Surrogate-model predictions

At the ML-DFT-r2SCAN level, v_C-mediated Ba_C diffusion in 4H-SiC (neutral charge state) shows a migration barrier of 5.13 eV.

According to ML-estimated DFT-HSE06, silicon substituting for oxygen neighboring strontium substituting for hafnium in baddeleyite-type HfO₂ has an Eb (positive if bound) for Si_O× + Sr_Hf′′ → (Si_O–Sr_Hf)′′ of 0.75 eV.